Estimated by a model fitted to DFT

Task: estimate the ML-predicted HSE06 result for nitrogen substituting for oxygen beside calcium replacing a beryllium atom in wurtzite BeO in P63mc.
Answer: binding energy with pair and constituents neutral 0.44 eV